Estimates for ideal, clean interfaces

film of Sc2C (0001) on PtIn2 (111) by ML-estimated r2SCAN+rVV10 → work of separation per unit area 2.3 J/m2